crystal; symmetry; system; method; remark; result
NaHf2N3; F-43m; -; ML-r2SCAN shifted to the HSE06 gap; -; ideal solar cell efficiency for a 0.5 μm thick absorber with direct absorption only 2.9 %
monoclinic InRbO; C2/m; -; ML-r²SCAN; -; frequency of the strongest IR mode 344 cm-1
trigonal CdSi2; P-3m1; -; ML-r2SCAN+rVV10; -; phonon free energy Fph(600 K) -135 meV atom⁻¹
tetragonal CeRuO2; P-4m2; -; ML-r²SCAN; -; magnitude of the spin polarisation P at the Fermi energy 14.0 %
rhombohedral SrMg4S5; R-3m; evaluated at temperature T = 300 K; ML-r2SCAN+rVV10; -; anharmonic phonon line width in % of frequency (heat-capacity-weighted average) 2.73
hexagonal GaCu5; P-62m; -; ML-r²SCAN; -; total DOS at the Fermi energy calculated with SOC 0.285 per eV per atom
hexagonal Sr3Ni12Te9W; P63/m; -; ML-r2SCAN+rVV10; -; energy width ΔE of the hyperbolic window 0.000 eV
P-4m2 Si3Ge(112) [diamond structure (110)] on P21/c As2S3(010); -; -; ML-r2SCAN+rVV10 with HSE06 band edges; -; CBO (film relative to the substrate) -0.90 eV
monoclinic Zn2Ge2SbP3; C2; -; ML-r2SCAN with spin–orbit coupling; -; conduction-band spin splitting Δc 1.3 meV
cubic InFe4Ni; F-43m; -; ML-r²SCAN; -; C11 189 GPa
rhombohedral MnCr2C; R3m; -; ML-r²SCAN; -; Debye temperature 647 K
hexagonal V7W; P-6m2; -; ML-r²SCAN; -; universal elastic anisotropy index 0.35
monoclinic PdNi9Ga3In; C2/m; -; ML-r²SCAN; -; ρλ 12.5 ×10⁻¹⁶ Ω m²
GaCu7BiRu7O37; C2/c; -; ML-r2SCAN+rVV10; -; density of states at the Fermi energy 0.272 per eV per atom
tetragonal Li4I3BrO16; I-4; -; ML-r2SCAN+rVV10; -; hole density-of-states effective mass 14.7 m_e
tetragonal Mn2RbNa2Br7; I4/mmm; -; ML-r2SCAN+U+rVV10; -; conduction-band effective mass parallel to the ab plane 0.41 m_e
Hf3Fe6Bi3Ir4Rh6; R3m; -; ML-r²SCAN; -; abs. cross section per particle volume (small sphere in water, 700–1350 nm) 3.59 μm²/μm³
AgPSe4; C2/c; -; ML-r2SCAN+rVV10; -; universal elastic anisotropy index 8.1
CsGaSe2; Pna21; -; ML-r2SCAN shifted to the HSE06 gap; -; Abbe coefficient 13.6
rhombohedral HgSb2Cl12; R-3; -; ML-HSE; -; predicted SOC-corrected band gap 3.03 eV
orthorhombic GaAg4Ca; Cmmm; -; ML-r²SCAN; -; C11 111 GPa
tetragonal AlPt2ScSr; I-4m2; -; ML-r²SCAN; -; colour parameter L* 73.3
hexagonal CrCoMnGe; P63mc; -; ML-r²SCAN; -; wavelength of the dip in reflectivity 518 nm
amorphous Ta64B21Sn15 oxide; -; -; ML-r2SCAN with HSE06's shift; "a learned potential made the glass; this method failed a lab check"; n (λ = 633 nm) 1.990